Task: estimate the ML-r²SCAN result for Co3Mn2Sn4 [P42/m].
Answer: ħω_p 2.7 eV

Task: estimate the ML-r²SCAN result for Al5Zn3Zr2 [P-6].
Answer: ħω_p 3.5 eV

Task: estimate the ML-r²SCAN result for Ag and Ru on each other's sites in La2RuAgN [P4/mmm] (charge: 0).
Answer: formation energy of a close antisite pair 2.4 eV

Task: estimate the ML-r²SCAN+rVV10 result for GaSbSe4 [C2/m].
Answer: bulk elastic modulus 35 GPa

Task: estimate the ML-r²SCANh result for Ca8O40PtTi15 [C2].
Answer: formation energy -3.3 eV per atom

Task: estimate the ML-HSE result for a (0001)-oriented silver gallate surface [P63/mmc] (from the bulk band edges).
Answer: ionization potential (IP) 4.4 eV

Q: What does ML-r²SCAN+D3 give for a-Ge19Sc13Te68 (remark: a learned potential made the glass)?
A: The energy of formation is -0.1 eV per atom.

Q: What does ML-r²SCAN give for Hf2N5YZr [Cmcm]?
A: The bulk elastic modulus is 217 GPa.

Q: What does ML-r²SCAN+rVV10 give for Na2MgF4 [I4/mmm]?
A: The shear modulus G is 36 GPa.

Q: What does ML-HSE give for a (001)-oriented InS2 surface [P21/c] (from the bulk band edges)?
A: The ionization potential (IP) is 6.4 eV.

Task: estimate the ML-r²SCAN with HSE06's shift result for amorphous As95Zn5 oxide (remark: a learned potential made the glass; this method failed a lab check).
Answer: estimated Tauc gap 4.2 eV

Q: What does ML-r²SCAN+rVV10 give for P2Te2Zn5 [P-4m2]?
A: The formation energy is -0.3 eV per atom.

Q: What does ML-r²SCAN+U give for Cu2MgO4V [P-3m1]?
A: The hole mass is 4 m0.

Task: estimate the ML-r²SCAN+rVV10 with HSE06 band edges result for the niobium(110)–single-layer tin selenide interface (remark: this method failed a lab check).
Answer: electron Schottky barrier 0.7 eV

Q: What does ML-r²SCAN+rVV10 with HSE06 band edges give for Pm-3m SrTiO3(110) on Ia-3 Sc2O3(100)?
A: The band offset VBM(SrTiO3) − VBM(Sc2O3) is 0.4 eV.

Q: What does ML-r²SCAN+rVV10 give for amorphous B52Al23Y17Ti8 oxide (remark: a learned potential made the glass)?
A: The formation energy E_f is -3.0 eV per atom.

Q: What does ML-r²SCAN with HSE06 band edges give for cerium on the zinc site (Ce_Zn) in SSeZn2 [R3m] (at the chemical potential limit most favorable to the defect) (remark: further charges may be stable)?
A: The defect formation energy E^f for a mid-gap Fermi level is 1.6 eV.

Task: estimate the ML-HSE result for the (10-11) surface of RbAlS2 [R-3m] (from the bulk band edges).
Answer: ionization potential (IP) 5.0 eV

Q: What does ML-r²SCAN, quasi-harmonic to first order give for BaCu2Ir [R-3m]?
A: The direction-averaged linear expansion coefficient α_L(300 K) computed with the r2SCAN functional is 12 ppm/°C.

Task: estimate the ML-r²SCAN+rVV10 result for amorphous Zn90Hf10 oxide (remark: a learned potential made the glass).
Answer: E-modulus 94 GPa

Task: estimate the ML-r²SCAN result for a neutral missing oxygen atom (v_O) in Bi8O27PdSr8 [P3m1] (O-rich).
Answer: formation energy 0.8 eV

Task: estimate the ML-r²SCAN result for cadmium germanium diarsenide [I-42d].
Answer: shear modulus G 31 GPa

Task: estimate the ML-r²SCAN result for InGaP2(001) contacted by Rh2Si.
Answer: energy per unit interface area 0.8 J/m²

Task: estimate the ML-r²SCAN with HSE06's shift result for a-Ge8Nb30S62 (remark: a learned potential made the glass; this method failed a lab check).
Answer: estimated Tauc gap 2.0 eV

Task: estimate the ML-r²SCAN and r²SCAN+rVV10 result for BH8N4Rb [P4/n].
Answer: optical dielectric constant 2.6

Task: estimate the ML-PBE0 result for O5Sc2Sr2 [Ima2] (remark: without LO-TO splitting).
Answer: highest phonon wavenumber at q = 0 (without LO–TO splitting) 731 cm-1

Task: estimate the ML-r²SCAN with hybrid band edges result for amorphous Si0.7P0.3O1.84N0.2 on 4H-SiC (remark: a learned potential made the glass; this method failed a lab check).
Answer: conduction band offset (CBO, Si0.7P0.3O1.84N0.2 relative to 4H-SiC) 3.5 eV

Q: What does ML-r²SCAN+rVV10 give for amorphous In44Sn31Ga25 oxide (remark: a learned potential made the glass)?
A: The E-modulus is 117 GPa.

Q: What does ML-r²SCAN+U give for BiCoSnO5 [C2/c]?
A: The formation energy is -1.4 eV per atom.

Task: estimate the ML-r²SCAN+rVV10 result for the Ta2TeS6 homobilayer (remark: this method failed a lab check).
Answer: ideal work of separation 0.31 J/m²

Task: estimate the ML-r²SCAN result for the Al_Cd–Cd_Al double antisite in AlCdP [P3m1] (charge: 0).
Answer: formation energy of a close antisite pair 0.7 eV

Q: What does ML-HSE06 + SOC give for In0.1875Ga0.8125As0.6875Sb0.3125/InGaP (93.75% In) on a (001) In0.25Al0.75Sb substrate (remark: this method failed a lab check)?
A: The band offset CBM(In0.9375Ga0.0625P) − CBM(In0.1875Ga0.8125As0.6875Sb0.3125) is 0.3 eV.